Values estimated by a neural network for known or invented materials:

ML-r²SCAN+rVV10 run on amorphous Cu68Pb32 oxynitride with 12% N (remark: a learned potential made the glass) finished: energy of formation from the elements = -0.98 eV/atom
ML-r²SCAN+rVV10 run on a-SnZnTiGaOx (Sn:Zn:Ti:Ga = 39:35:13:13) (remark: a learned potential made the glass) finished: energy of formation from the elements = -1.96 eV/atom
ML-r²SCAN+rVV10 run on amorphous Si oxynitride with 57% N (remark: a learned potential made the glass) finished: energy of formation from the elements = -1.76 eV/atom
ML-DFT-r2SCAN run on Co–Ta–B metallic glass (54 at.% Co, 25 at.% Ta and 21 at.% B) (remark: a learned potential made the glass) finished: energy of formation from the elements = -0.09 eV/atom
ML-r²SCAN+rVV10 run on a-SiBAlOx (Si:B:Al = 65:21:14) (remark: a learned potential made the glass) finished: energy of formation from the elements = -2.89 eV/atom
ML-r²SCAN+rVV10 run on amorphous germanium zirconium oxide (Ge0.71Zr0.29O2) (remark: a learned potential made the glass) finished: energy of formation from the elements = -2.25 eV/atom
ML-r²SCAN+rVV10 run on amorphous Nb32As42Te26 (remark: a learned potential made the glass) finished: energy of formation from the elements = -0.27 eV/atom
ML-r²SCAN+rVV10 run on amorphous In77Ta17Mg6 oxide (remark: a learned potential made the glass) finished: energy of formation from the elements = -2.13 eV/atom
ML-r²SCAN+rVV10 run on a-Nb–As–Se–S (7 at.% Nb, 19 at.% As, 39 at.% Se and 35 at.% S) (remark: a learned potential made the glass) finished: energy of formation from the elements = -0.09 eV/atom
ML-r²SCAN+rVV10 run on a-Si-Ca-Al-O-N (cation ratio Si:Ca:Al = 57:40:3, N/(N+O) = 0.44) (remark: a learned potential made the glass) finished: energy of formation from the elements = -2.33 eV/atom
ML-r²SCAN+rVV10 run on a-Si–Sb–Te (24 at.% Si, 9 at.% Sb and 67 at.% Te) (remark: a learned potential made the glass) finished: energy of formation from the elements = 0.03 eV/atom
ML-DFT-r2SCAN run on Co–Ta–Si–P metallic glass (66 at.% Co, 19 at.% Ta, 4 at.% Si and 11 at.% P) (remark: a learned potential made the glass) finished: energy of formation from the elements = -0.14 eV/atom
ML-DFT-r2SCAN run on Fe–Y–Co–Zr metallic glass (34 at.% Fe, 27 at.% Y, 25 at.% Co and 14 at.% Zr) (remark: a learned potential made the glass) finished: energy of formation from the elements = 0.06 eV/atom
ML-DFT-r2SCAN run on Fe–Hf–B metallic glass (54 at.% Fe, 16 at.% Hf and 30 at.% B) (remark: a learned potential made the glass) finished: energy of formation from the elements = -0.11 eV/atom
ML-DFT-r2SCAN run on Fe–Zr–Si metallic glass (67 at.% Fe, 26 at.% Zr and 7 at.% Si) (remark: a learned potential made the glass) finished: energy of formation from the elements = -0.04 eV/atom
ML-r²SCAN+rVV10 run on amorphous Ir43B30Na19Ge8 oxide (remark: a learned potential made the glass) finished: energy of formation from the elements = -1.87 eV/atom
ML-r²SCAN+rVV10 run on a-Si-Ta-O-N (cation ratio Si:Ta = 88:12, N/(N+O) = 0.76) (remark: a learned potential made the glass) finished: energy of formation from the elements = -1.48 eV/atom
ML-r²SCAN+rVV10 run on a-SiCN (atomic ratio Si:C:N = 55:14:31, 2.655 g/cm3) (remark: a learned potential made the glass) finished: energy of formation from the elements = -0.41 eV/atom
ML-r²SCAN+rVV10 run on a-TiNbGeInOx (Ti:Nb:Ge:In = 49:24:15:12) (remark: a learned potential made the glass) finished: energy of formation from the elements = -2.81 eV/atom
ML-r²SCAN+rVV10 run on a-Si-Al-Lu-Hf-O-N (cation ratio Si:Al:Lu:Hf = 51:25:14:10, N/(N+O) = 0.18) (remark: a learned potential made the glass) finished: energy of formation from the elements = -2.82 eV/atom
ML-r²SCAN+rVV10 run on a-SiBMgOx (Si:B:Mg = 71:25:4) (remark: a learned potential made the glass) finished: energy of formation from the elements = -2.87 eV/atom
ML-r²SCAN+rVV10 run on a-SiLaTiOx (Si:La:Ti = 44:42:14) (remark: a learned potential made the glass) finished: energy of formation from the elements = -3.41 eV/atom
ML-r²SCAN+rVV10 run on amorphous Si15P12Fe73 (remark: a learned potential made the glass) finished: energy of formation from the elements = -0.14 eV/atom
ML-r²SCAN+rVV10 run on a-In–Ge–Se (23 at.% In, 25 at.% Ge and 52 at.% Se) (remark: a learned potential made the glass) finished: energy of formation from the elements = -0.33 eV/atom
ML-DFT-r2SCAN run on amorphous Ni75B18Si7 (remark: a learned potential made the glass) finished: energy of formation from the elements = -0.16 eV/atom
ML-r²SCAN+rVV10 run on a-TiTaSiAlOx (Ti:Ta:Si:Al = 55:21:13:11) (remark: a learned potential made the glass) finished: energy of formation from the elements = -3.16 eV/atom
ML-r²SCAN+rVV10 run on a-Ge–Te–Se (25 at.% Ge, 26 at.% Te and 49 at.% Se) (remark: a learned potential made the glass) finished: energy of formation from the elements = -0.10 eV/atom
ML-r²SCAN+rVV10 run on a-Y-Ga-O (cation ratio Y:Ga = 88:12) (remark: a learned potential made the glass) finished: energy of formation from the elements = -3.61 eV/atom
ML-r²SCAN+rVV10 run on amorphous In41Ga37Al22 oxide (remark: a learned potential made the glass) finished: energy of formation from the elements = -2.17 eV/atom
ML-r²SCAN+rVV10 run on a-SiB2N3H4 (2.240 g/cm3) (remark: a learned potential made the glass) finished: energy of formation from the elements = -0.56 eV/atom
ML-r²SCAN+rVV10 run on amorphous Hf71W29 oxide (remark: a learned potential made the glass) finished: energy of formation from the elements = -3.18 eV/atom
ML-r²SCAN+rVV10 run on amorphous Si40Ge12P48 (remark: a learned potential made the glass) finished: energy of formation from the elements = -0.06 eV/atom